Zn3Sb4O6F6 [R3] by ML-r²SCAN+U and HSE06 → electronic polarizability 29 Å³ per formula unit
BaBi₄HfSrY [I4₁md] by ML-r²SCAN+rVV10 → Fermi velocity vF (rms) 5.3 ×10⁵ m/s
CaF₆Sn [Fm3̄m], Sb substitutional on Sn, growth conditions giving the lowest defect formation energy by ML-r²SCAN with HSE06 band edges (remark: further charges may be stable) → E_f(q = +1, EF = E_VBM) -4.7 eV
CaSr₂Te₃ [P3̄m1] by ML-r²SCAN+rVV10 → E(VB) − E(VB−1) 0.00 eV